tetragonal ordered Mg0.8Zn0.2S (I-4)
functional: ML-r²SCAN shifted to the HSE06 gap
static refractive index n(0): 2.0

C16H16InClFeO3 (P-1)
functional: ML-r²SCAN+rVV10 shifted to the HSE06 gap
static refractive index n(0): 1.8

rhombohedral ordered Li0.25K0.75F (R-3c)
functional: ML-r²SCAN shifted to the HSE06 gap
static refractive index n(0): 1.38

monoclinic Lu2VO5 (C2/c)
functional: ML-r²SCAN+U shifted to the HSE06 gap
static refractive index n(0): 2.0

cubic RbNiH3 (Pm-3m)
functional: ML-r²SCAN shifted to the HSE06 gap
static refractive index n(0): 2.3

monoclinic SiAs2Se7 (P21/c)
functional: ML-r²SCAN shifted to the HSE06 gap + spin-orbit coupling
static refractive index n(0): 2.7

monoclinic Ir5H3N2S2 (P21)
functional: ML-r²SCAN+rVV10 shifted to the HSE06 gap
static refractive index n(0): 3.7

C7H3IO6U (P212121)
functional: ML-r²SCAN+rVV10 shifted to the HSE06 gap
static refractive index n(0): 1.9

monoclinic NaBAsOF7 (C2/c)
functional: ML-r²SCAN+rVV10 shifted to the HSE06 gap
static refractive index n(0): 1.39

orthorhombic CsTlAg2I4 (I222)
functional: ML-r²SCAN+rVV10 shifted to the HSE06 gap
static refractive index n(0): 2.1

tetragonal B2O3 (P42/n)
functional: ML-r²SCAN+rVV10 shifted to the HSE06 gap
static refractive index n(0): 1.6

trigonal Cs7K2Pa7BiF47 (P321)
functional: ML-r²SCAN shifted to the HSE06 gap
static refractive index n(0): 1.52

CsK3Rb9Na3Cl16 (R3)
functional: ML-r²SCAN+rVV10 shifted to the HSE06 gap
static refractive index n(0): 1.56

trigonal BiZrNbO6 (P-31c)
functional: ML-r²SCAN shifted to the HSE06 gap
static refractive index n(0): 2.3

Ra2Sr3Ca3PaNO9 (P-1)
functional: ML-r²SCAN shifted to the HSE06 gap
static refractive index n(0): 2.0

monoclinic CuAg2ThS4 (P2/m)
functional: ML-r²SCAN shifted to the HSE06 gap
static refractive index n(0): 3.0

orthorhombic SrH2 (Pnma)
functional: ML-r²SCAN shifted to the HSE06 gap
static refractive index n(0): 1.9

monoclinic Na2MoO2(PO4) (C2/m)
functional: ML-r²SCAN+U shifted to the HSE06 gap
static refractive index n(0): 1.8

hexagonal Cs4KNaSb2 (P-6m2)
functional: ML-r²SCAN shifted to the HSE06 gap + spin-orbit coupling
static refractive index n(0): 2.7

KTlCdBr6 (P312)
functional: ML-r²SCAN+rVV10 shifted to the HSE06 gap
static refractive index n(0): 1.9

orthorhombic Rb2AgSb (Cmcm)
functional: ML-r²SCAN+rVV10 shifted to the HSE06 gap
static refractive index n(0): 2.6

tetragonal Ta2Cu4N3O3F24 (I-4m2)
functional: ML-r²SCAN+rVV10 shifted to the HSE06 gap
static refractive index n(0): 1.7

cubic Li2S (Fm-3m)
functional: ML-r²SCAN shifted to the HSE06 gap
static refractive index n(0): 1.9

monoclinic VSi3Ni2O9 (Pm)
functional: ML-r²SCAN+U shifted to the HSE06 gap
static refractive index n(0): 1.8

tetragonal ScSF (P4/nmm)
functional: ML-r²SCAN shifted to the HSE06 gap
static refractive index n(0): 2.5

rhombohedral Ac2ZnF8 (R3c)
functional: ML-r²SCAN+U shifted to the HSE06 gap
static refractive index n(0): 1.55

rhombohedral KMgNpZnO6 (R3)
functional: ML-r²SCAN shifted to the HSE06 gap + spin-orbit coupling
static refractive index n(0): 2.1

tetragonal ordered BeTe0.5S0.5 (P-4m2)
functional: ML-r²SCAN shifted to the HSE06 gap
static refractive index n(0): 2.5

orthorhombic SHCl3 (Pnma)
functional: ML-r²SCAN+rVV10 shifted to the HSE06 gap
static refractive index n(0): 2.0

Ba2BS6 (P21/c)
functional: ML-r²SCAN+rVV10 shifted to the HSE06 gap
static refractive index n(0): 2.2

monoclinic Zr3Sn2S8 (C2/m)
functional: ML-r²SCAN shifted to the HSE06 gap
static refractive index n(0): 3.2

rhombohedral CaTeO4 (R3m)
functional: ML-r²SCAN shifted to the HSE06 gap
static refractive index n(0): 1.8